Values estimated by a neural network for known or invented materials (not simulated directly).

WMoSe4 (tungsten molybdenum selenide) (P-6m2), vanadium-on-W substitution by ML-r2SCAN+rVV10 with HSE06 band edges (remark: further charges may be stable) => trap level E_t − E_v (0/-) 0.15 eV
Bi2O2S (P63/mmc), N on O's site by ML-hybrid DFT (HSE06) (remark: further charges may be stable) => trap level E_t − E_v (0/-) 0.30 eV
CH10AlFN2O6P2 (Cmcm), point defect Mg_Al by ML-r2SCAN+rVV10 with HSE06 band edges (remark: further charges may be stable) => trap level E_t − E_v (0/-) 2.04 eV
takedaite (Ca3(BO3)2), point defect Ni_B by ML-hybrid DFT (HSE06) (remark: further charges may be stable) => trap level E_t − E_v (0/-) 1.93 eV
TiO2 (titanium oxide) (P42/mnm), point defect Al_Ti by ML-r2SCAN with HSE06 band edges (remark: further charges may be stable) => trap level E_t − E_v (0/-) 0.35 eV
ScTaO4 (scandium tantalum oxide) (I41md), point defect Ta_i by ML-r2SCAN with HSE06 band edges (remark: further charges may be stable) => trap level E_t − E_v (0/-) 4.20 eV
NbSi2Ge2N7 (F-43m), point defect Si_i by ML-r2SCAN with HSE06 band edges (remark: further charges may be stable) => trap level E_t − E_v (0/-) 2.95 eV
Be4TeSe3 (R3m), Li on Be's site by ML-r2SCAN+rVV10 with HSE06 band edges (remark: further charges may be stable) => trap level E_t − E_v (0/-) 0.14 eV
Hf7ZrO16 (hafnium zirconium oxide) (P-1), point defect Al_Hf by ML-r2SCAN with HSE06 band edges (remark: further charges may be stable) => trap level E_t − E_v (0/-) 1.04 eV
Sr2PF (Fd-3m), point defect P_F by ML-DD-RSH-CAM (remark: further charges may be stable) => trap level E_t − E_v (0/-) 1.45 eV
Na9SrSn2Ge6P9 (P-1), Ge vacancy by ML-hybrid DFT (HSE06) (remark: further charges may be stable) => trap level E_t − E_v (0/-) 1.23 eV
Rb3(SiO3)F (R-3c), point defect V_F by ML-r2SCAN with HSE06 band edges (remark: further charges may be stable) => trap level E_t − E_v (0/-) 5.05 eV
Cs2TiTe2S (C2/m), point defect P_S by ML-DD-RSH-CAM (remark: further charges may be stable) => trap level E_t − E_v (0/-) 1.41 eV
CdZnTe2 (cadmium zinc telluride) (I-42d), point defect Fe_Zn by ML-DD-RSH-CAM (remark: further charges may be stable) => trap level E_t − E_v (0/-) 2.05 eV
BaSi2O2N2 (Cmc21), point defect V_Ba by ML-r2SCAN with HSE06 band edges (remark: further charges may be stable) => trap level E_t − E_v (0/-) 0.78 eV
CaMg2Sb2 (calcium magnesium antimonide) (P-3m1), point defect F_Sb by ML-r2SCAN with HSE06 band edges (remark: further charges may be stable) => trap level E_t − E_v (0/-) 1.34 eV